Machine-learning estimates, not calculations

crystal & space group & case & functional & remark & result \\
\hline
monoclinic HfO2 & P21/c & Be_Hf-Li_Hf complex & estimated HSE06 & shallow levels aren't counted & position of the 0/-1 level above the VBM 1.04 eV \\
cuprite Cu2O & - & Si substituting for Cu in the first coordination shell of one Na atom in place of a host Cu atom & ML-HSE06 & shallow levels aren't counted & +1/0 ionization level above the VBM 1.54 eV \\
wurtzite BeO & P63mc & Nb_Be-Ni_Be complex & surrogate HSE06 & shallow levels aren't counted & ε(+1/0) above the valence band maximum 5.12 eV \\
Si & - & complex formed by vanadium in an interstitial position and a substitutional Bi atom & ML-HSE06 & shallow levels aren't counted & ε(0/+) − E$_v$ 0.81 eV \\
monoclinic ZrO2 & - & Ca on Zr's site next to Cu on Zr's site & ML-predicted HSE06 & shallow levels aren't counted & transition level above valence band (0/-1) 0.9 eV \\
rutile SnO2 & - & complex of Ga at a Sn site and a Mn interstitial & ML-predicted HSE06 & shallow levels aren't counted & transition level above valence band (+1/0) 2.65 eV \\
HfZrO4 & Pc & complex of substitutional Mg on the Hf sublattice and a Mn_i interstitial, an ordered alloy & ML-predicted HSE06 & shallow levels aren't counted & +2/+1 level, VBM-referenced 2.16 eV \\
rhombohedral LaAlO3 & - & nearest-neighbour pair of the Se_O substitutional defect and substitutional P on the La site & ML-HSE06 & shallow levels aren't counted & -2/-3 level, VBM-referenced 4.94 eV \\
2H-WS2 & - & Al_W-Cl_S pair & ML-predicted HSE06 & shallow levels aren't counted & thermodynamic charge transition level (0/-1) from the valence band 0.04 eV \\
hafnon, HfSiO4 & - & one W atom in place of a host Si atom as a nearest neighbour of the Al_Si substitutional defect & ML-predicted HSE06 & shallow levels aren't counted & transition level above valence band (+1/0) 3.84 eV \\
β-Ga2O3 & - & Ni_i interstitial beside C in place of one O atom & surrogate HSE06 & shallow levels aren't counted & transition level above valence band (+2/+1) 2.56 eV \\
α-Al2O3 & - & complex of one H atom in an interstitial position and an interstitial Cr atom at nearest-neighbour separation & estimated HSE06 & shallow levels aren't counted & transition level above valence band (+1/0) 5.11 eV \\
3C-SiC & - & interstitial beryllium paired with a chlorine interstitial & ML-estimated HSE06 & shallow levels aren't counted & +3/+1 level, VBM-referenced 0.92 eV \\
α-quartz SiO2 & P3221 & B substituting for Si paired with interstitial O & ML-HSE06 & shallow levels aren't counted & (-1/-3) level measured from the valence band maximum 5.49 eV \\
hexagonal La2O3 & - & nearest-neighbour pair of the Sn_La substitutional defect and the O_La substitutional defect & estimated HSE06 & shallow levels aren't counted & energy of the +3/+2 transition above the valence band top 0.8 eV \\
bulk hexagonal BN & - & nearest-neighbor pair of Sn on the B site and a Nb atom occupying a B site & estimated HSE06 & shallow levels aren't counted & +2/+1 level, VBM-referenced 1.72 eV \\